Estimated by a model fitted to DFT

bixbyite In2O3, B on In's site next to interstitial Ni by ML-HSE06 => binding energy of the complex formed via B_In(0) + Ni_i(0) → B_In–Ni_i(0) 1 eV
α-CaF2, C_Ca-V_F complex by surrogate HSE06 => binding energy with pair and constituents neutral 2.04 eV
Ge [Fd-3m], iodine migration by the vacancy mechanism, diamond-cubic, on Ge's site, paired with a vacancy of Ge, charge -2 by ML-predicted r2SCAN => migration barrier 1.34 eV
crystalline InGaZnO4, with Ga and Zn ordered in rows, As on Ga's site next to interstitial Be by estimated HSE06 (remark: shallow levels aren't counted) => transition level above valence band (+4/+2) 1.84 eV
wurtzite GaN, W substituting for Ga with a single N vacancy as its nearest neighbour by surrogate HSE06 (remark: shallow levels aren't counted) => position of the 0/-1 level above the VBM 3.05 eV
HfO2 [Pca21], N_O-V_O pair with charge +1, polar orthorhombic by ML-r2SCAN => activation energy for migration 1.24 eV
4H-SiC, Lu_Si-N_C pair by ML-predicted HSE06 (remark: shallow levels aren't counted) => transition level for +1/0 relative to the VBM 0.26 eV
2H-MoS2 [P63/mmc], first-neighbour pair formed by Ge on the Mo sublattice and one Se atom in place of a host S atom by ML-HSE06 (remark: shallow levels aren't counted) => location of ε(0/-1) above the valence band edge 0.26 eV
TiO2, Mo(i) carrying total charge +3, rutile by estimated HSE06 => kinetic barrier to long-range diffusion 1.78 eV
BN [F-43m], sulfur substituting for nitrogen paired with interstitial potassium by ML-estimated HSE06 => Fermi-level-dependent binding energy at the valence band's top -0.99 eV
Hf0.5Zr0.5O2 in hafnia's polar orthorhombic form, with Hf and Zr in alternate (001) planes, complex of Ga on the Hf site and substitutional La on the Zr sublattice by surrogate HSE06 (remark: shallow levels aren't counted) => transition level above valence band (+2/+1) 0.42 eV
rhombohedral LaAlO3, first-neighbour pair formed by Re substituting for La and Mg occupying one Al site by estimated HSE06 (remark: shallow levels aren't counted) => transition level above valence band (+2/+1) 1.82 eV
wurtzite AlN [P63mc], Ga_Al-Sb_Al complex by surrogate HSE06 (remark: shallow levels aren't counted) => +2/0 charge-state transition energy above the VBM 3.6 eV
α-quartz SiO2, Be_i-O_i pair by ML-estimated HSE06 => binding energy (positive if they attract) (Fermi level at mid-gap) 3.67 eV
bulk 2H-WS2, interstitial Ta atom [+2] by ML-predicted r2SCAN => hopping barrier for long-range diffusion 1.53 eV
Pt, F_Pt-V_Pt pair, fcc by surrogate r2SCAN => migration energy 0.81 eV
bixbyite Sc2O3, aluminum on the scandium site next to an indium atom occupying a scandium site by estimated HSE06 => pair binding energy at total charge -2 0.36 eV
Ir, interstitial F atoms, fcc by ML-predicted r2SCAN => diffusion barrier 1.37 eV
zinc-blende ZnTe, Mn_Zn substitution paired with a V_Zn vacancy by estimated HSE06 => complex binding energy with E_F at the conduction band's bottom -0.6 eV
zinc-blende BAs, diffusing Pt interstitials with charge +2 by estimated r2SCAN => kinetic barrier to long-range diffusion 1.69 eV
hexagonal La2O3 [P-3m1], C occupying one O site adjacent to a single Sr atom replacing La by ML-predicted HSE06 (remark: shallow levels aren't counted) => thermodynamic charge transition level (+3/+1) from the valence band 3.05 eV
hafnon (HfSiO4), Sr on Hf's site next to Ti on Hf's site by ML-HSE06 => binding energy evaluated at the valence band's top 0.11 eV
bulk 2H-WSe2, Ta_W-Zn_W complex by ML-estimated HSE06 => binding energy (positive if they attract) (Ta_W(-1) + Zn_W(0) → Ta_W–Zn_W(-1)) 0.23 eV
monoclinic ZrO2, Ca_Zr-S_O pair by ML-HSE06 => binding energy (positive if they attract) (Fermi level at the conduction band's bottom) 0.29 eV
zinc-blende InP, Na_i interstitial beside a W_In substitution by ML-estimated HSE06 => equilibrium binding energy at mid-gap -0.17 eV
GeO2, Ca substituting Ge and migrating via a Ge vacancy carrying total charge -6, rutile by surrogate r2SCAN => energy barrier for diffusion (excluding formation) 2.51 eV
Ru, B on Ru moving with a neighbouring V_Ru, hcp by ML-estimated r2SCAN => kinetic barrier to long-range diffusion 1.67 eV
α-Al2O3, O atom at an interstitial site beside interstitial Ni by ML-predicted HSE06 (remark: shallow levels aren't counted) => position of the 0/-1 level above the VBM 4.17 eV
litharge-type SnO, +1 state of In(i) by ML-r2SCAN => long-range migration barrier 0.81 eV
zinc-blende CdTe, F atom occupying a Te site next to an extra, interstitial C atom by ML-HSE06 => complex binding energy with E_F at the valence band's top 0.09 eV
cassiterite (SnO2), single B atom replacing Sn in the first coordination shell of Y occupying one Sn site by ML-predicted HSE06 (remark: shallow levels aren't counted) => ε(-1/-2) referenced to the valence band edge 1.68 eV
Ti, Li_Ti bound to a nearest-neighbour Ti vacancy, hcp by ML-r2SCAN => migration enthalpy 0.73 eV